Neither calculated nor measured, every value below is a machine-learned model's estimate of what the named method would find. Some random noise has been added.

Using ML-HSE06, we find that the pair binding energy for the Ru_i defect next to one Al atom in an interstitial position in ZnO (P63mc) (remark: all defects neutral) is 1.5 eV.
The ML-HSE06 number for the pair stabilization energy (energy saved by combining two neutral defects into a neutral complex) of the nearest-neighbour pair of the In vacancy and the B_Ga substitutional defect in In0.5Ga0.5As, with In and Ga in alternate (001) planes (the real alloy is mostly random) is about 0.1 eV.
In the ML-HSE06 description of the first-neighbour pair formed by substitutional Te on the O site and a single Fe atom replacing Zn in ZnO (P63mc), the pair binding strength (energy by which the neutral pair lies below its separate neutral constituents) is about 0.5 eV.
The short answer is that the ML-HSE06 binding energy (drop in energy from two distant neutral defects to one neutral pair) for interstitial Ru next to a single C atom replacing P in InP (F-43m) is 1.6 eV.
